Values estimated by a neural network

Calculations on non-crystalline Ge30Sb32Se38 (at.%) with ML-r2SCAN with HSE06's shift (remark: a learned potential made the glass; this method failed a lab check) yield a predicted optical gap E_opt from Tauc extrapolation of 0.52 eV.